Compound, Space group, Method, D(E_F) [per eV per atom]
V2MnCo3Ir2, Pn-3m, ML-DFT-r2SCAN, 0.562
monoclinic Pt2Rh3V4, "C2/m, No. 12", ML-DFT-r2SCAN, 0.76
cubic BLa2Ni6, "Fm-3m, No. 225", ML-DFT-r2SCAN, 0.488
orthorhombic Au5Se, "Immm, No. 71", ML-DFT-r2SCAN, 0.286
tetragonal Cu2S2Sr2Te5Zr, "P4/mmm, No. 123", ML-r2SCAN+rVV10, 0.274
Ta2Ni12P7, P-6, ML-DFT-r2SCAN, 0.392
cubic Ir2SbSc, "Fm-3m, No. 225", ML-DFT-r2SCAN, 0.582
rhombohedral Al9Au16Co3CrZn3, "R-3m, No. 166", ML-DFT-r2SCAN, 0.296
hexagonal MnS2Ti, "P63/mmc, No. 194", ML-DFT-r2SCAN, 0.375
tetragonal In2SbV3, "P4/mmm, No. 123", ML-DFT-r2SCAN, 0.404
tetragonal CN8Y8Zn5, "P-4m2, No. 115", ML-DFT-r2SCAN, 0.123
tetragonal Ga4Sm9, "I4/m, No. 87", ML-DFT-r2SCAN, 0.72
Zr2Nb4N3P3, C2/c, ML-DFT-r2SCAN, 0.304
monoclinic Ag2Ba6PtRh, "P21/c, No. 14", ML-DFT-r2SCAN, 0.650
Ba4Ca2GaAg9Sn8Ge6, P4mm, ML-DFT-r2SCAN, 0.350
orthorhombic GaGe2Ru3, "P212121, No. 19", ML-DFT-r2SCAN, 0.537